Estimated by a model fitted to DFT

* diamond cubic Si in Fd-3m, Zn on Si's site next to interstitial Na: ML-HSE06 (remark: shallow levels aren't counted) acceptor ionization energy (0/-) 0.26 eV
* ferroelectric orthorhombic hafnia, H at an interstitial site paired with substitutional Ag on the Hf site: ML-HSE06 (remark: shallow levels aren't counted) (-/2-) CTL above the VBM 1.63 eV
* low quartz (silicon dioxide), vanadium at an interstitial site paired with F at an interstitial site: ML-HSE06 (remark: shallow levels aren't counted) (+/0) CTL above the VBM 4.48 eV
* wurtzite AlN in P63mc, La on Al's site next to interstitial H: ML-HSE06 (remark: shallow levels aren't counted) (+/-) CTL above the VBM 3.5 eV